trigonal magnesium iodide [#164] | ML-r²SCAN+U+rVV10 | estimated direct gap Eg^dir: 4.20 eV